crystal & space group & functional & remark & result \\
\hline
CuNiSe4(20-1) slab & C2/m, #12 & an ML model of the study of adsorption in HSE06 (starting from r²SCAN's structures) & - & HSE06 adsorption energy of O 2.12 eV \\
CaSO4(100)/body-centered cubic W(111) stack, lattice match 2 & - & ML-r²SCAN+rVV10 & this method failed a lab check & ideal work of separation 1.01 J m⁻² \\
Sr4CeY2BiO12 & R-3, #148 & ML-r²SCANh & - & E_f -2.93 eV/atom \\
Ca4Rh(110) slab & Cmce, #64 & an ML model of the study of adsorption in HSE06 (starting from r²SCAN's structures) & - & CO adsorption energy (HSE06) -1.50 eV \\